| formula | symmetry | case | theory | remark | result |
|---|---|---|---|---|---|
| TeH8C8SeS2 | P21/c | - | ML-HSE06 | - | predicted E_gap 2.54 eV |
| glassy Si36Al44Ni8H12 (2.604 g/cm3) | - | - | ML-r²SCAN | a learned potential made the glass | DC dielectric constant 17.9 |
| Ho2GaAlO6(100) surface | P21/c | - | ML-r²SCAN | - | surface energy σ 1.70 J m⁻² |
| Al3Be–a-ZrO2 interface, with 7 O/nm² at the interface | - | - | ML-r²SCAN | a learned potential made the glass | work of separation W_sep without relaxation 3.61 J m⁻² |
| Mg2AgGaTe4(001) surface | I-42m | from the bulk band edges | ML-r2SCAN+rVV10 | - | ionization potential (IP) 6.38 eV |
| Sc10Al3Sb3 | P-62m | - | ML-r²SCAN | - | unscreened plasma frequency 1.67 eV |
| RbLiBeF4 | P63 | - | ML-HSE06 | - | predicted E_gap 9.32 eV |
| Zn2MnBiO6 | P21/m | - | ML-HSE06 | - | predicted E_gap 1.66 eV |